Ca2YAg (space group P4mm)
functional: ML-r²SCAN
lowest plasmon energy: 10.0 eV

As3PdSn2 (space group Cc)
functional: ML-r2SCAN+rVV10
ratio of bulk modulus to shear modulus: 3.39

Al8MgMnO20Zn6 (space group Fdd2)
functional: ML-r2SCAN+U
magnetization: 0.121 T

BO4PtV (space group P4322)
functional: ML-r2SCAN+U
energy of the lowest non-ferromagnetic order relative to the ferromagnetic state: -8 meV per magnetic atom

CrHfVZnZr (space group P6/mmm)
functional: ML-r²SCAN
largest spin magnetic moment in an atom-centered sphere: 2.74 Bohr magnetons

H11N5O8 (space group P-1)
functional: ML-r2SCAN+rVV10 shifted to the HSE06 gap
optical anisotropy Δn (589 nm): 0.27

Sr2ORh (space group P21/m)
functional: ML-r²SCAN
cell volume per atom: 22.5 Å3/atom

Cs2ScUTe4 (space group P2/m)
functional: ML-r2SCAN+rVV10 shifted to the HSE06 gap
direct absorption onset at α = 10 μm⁻¹: 1.54 eV

CrGaMn6 (space group P4/mmm)
functional: ML-r²SCAN
spectral width of the indefinite-permittivity range: 0.000 eV

Sr2Eu(AsO4)2 (space group R-3m)
functional: ML-r²SCAN
largest intraband plasma frequency: 0.50 eV

AgIr2Y4 (space group Cmcm)
functional: ML-r²SCAN
imaginary permittivity ε″ at 633 nm: 12.9

Co2GaHo4Ni3Pa (space group R3m)
functional: ML-r²SCAN
cell volume per atom: 18.4 Å3/atom